A fitted model's guesses for real and hypothetical materials (not simulated directly):

## Cd2Al2S5 (P-3m1), Al on Cd's site
ML-r²SCAN with HSE06 band edges results
remark: further charges may be stable
ε(0/−1) − Ev: 2.22 eV

## monoclinic Al4O8Si (C2/m), Mg_Al center
ML-HSE06 results
remark: further charges may be stable
ε(0/−1) − Ev: 0.76 eV